Calculated results with some random noise added

compound  symmetry  case  method  result
zinc-blende GaAs  No. 216  Ga antisite on the As site  approximate HSE06  trap level E$_{t}$ − E$_{v}$ (1+/0) 0.61 eV
Y$_{2}$O$_{3}$  No. 206  Ge–vacancy pair moving on the Y sublattice, bixbyite, q = -2  approximate r²SCAN  barrier to long-range migration in three dimensions 2.47 eV
sapphire (Al$_{2}$O$_{3}$)  -  La–La defect pair ($\mathrm{La_{Al}}$–$\mathrm{La_{Al}}$)  approximate HSE06  trap level E$_{t}$ − E$_{v}$ (1+/0) 1.01 eV
4H-SiC  -  P–F defect pair ($\mathrm{P_{Si}}$–$\mathrm{F_{i}}$)  approximate HSE06  complex binding energy for neutral defects (positive means attraction) 3.61 eV